Estimates, from a fitted model

# ML-estimated band gap [electron volts]; ML-estimated thermal conductivity [W/(m K)]
P21/m Ag0.45Cu8.55O2: 1.36 20
ordered TlSe$_{0.5}$S$_{1.5}$: 1.69 0.61
YMo2PdO8: 1.88 3.4
BaBiS3: 1.27 0.66
Mo$_3$ZnMgO$_8$: 1.67 4.5
Ba$_{2.9}$Cd$_{0.1}$Al$_2$S$_6$: 3.75 1.0
FeLa$_2$BaO$_5$: 1.80 1.7
RbAg$_{1.7}$Cu$_{0.3}$SbS$_4$: 2.12 0.43
Cu$_3$CsS$_2$: 1.62 0.63
Bi$_2$Te$_{0.02}$Se$_{2.98}$: 0.33 1.2
BaCu$_{0.2}$Ag$_{1.8}$GeSe$_4$: 1.61 0.45
PtNa$_2$Cl$_4$: 2.08 1.1
Lu$_{0.96}$B$_{0.04}$F$_3$: 9.90 2.9
Cs2TeI4.7Cl1.3: 1.65 0.41
AlTlCl$_3$: 4.66 0.57
Ti4MoCl6: 0.82 1.8
Pt$_2$AgS$_4$: 0.82 3.7
HoLiSe$_2$: 2.77 2.3
CdV$_{1.92}$P$_{0.08}$O$_6$: 2.42 3.1
Ga3SeO2: 2.59 6.9
GdSrRbS$_3$: 3.82 1.7
ZrCs$_2$Cl$_4$Br$_2$: 4.05 0.56
ErDyV2O8: 3.60 6.3
NaYb(TaS3)2: 0.76 1.2